Crystal, Symmetry, Method, Electronic contribution to the dielectric constant
Y₂Cs₆GeS₈, P1, ML-r2SCAN and r2SCAN+rVV10, 3.71